According to ML-r2SCAN+rVV10, Al3Sc(111) on top of fluorite-type NiSi2(111) (remark: this method failed a lab check) has an ideal work of separation (W_sep) of 2.20 J/m2.

According to ML-r2SCAN+rVV10, Cr(110) on top of rock salt-type SrO(110) (remark: this method failed a lab check) has an ideal work of separation (W_sep) of 1.84 J/m2.

At the ML-r2SCAN+rVV10 level, Al(001) on top of Hf-ended orthorhombic perovskite-type SrHfO3(101) (remark: this method failed a lab check) shows an ideal work of separation (W_sep) of 1.35 J/m2.

At the ML-r2SCAN+rVV10 level, Ru(0001) on top of orthorhombic perovskite-type YAlO3(001) (remark: this method failed a lab check) shows an ideal work of separation (W_sep) of 1.72 J/m2.

According to ML-r2SCAN+rVV10, AgMg(110) on top of trigonal boria-type B2O3(01−11) (remark: this method failed a lab check) has an ideal work of separation (W_sep) of 0.34 J/m2.

At the ML-r2SCAN+rVV10 level, Pt(111) on top of V-ended cubic perovskite-type SrVO3(001) (remark: this method failed a lab check) shows an ideal work of separation (W_sep) of 1.45 J/m2.

According to ML-r2SCAN+rVV10, Ni(001) on top of α-MoB-type MoB(112) (remark: this method failed a lab check) has an ideal work of separation (W_sep) of 4.69 J/m2.

According to ML-r2SCAN+rVV10, Ti(0001) on top of Mo-ended A15-type Mo3Si(001) (remark: this method failed a lab check) has an ideal work of separation (W_sep) of 4.63 J/m2.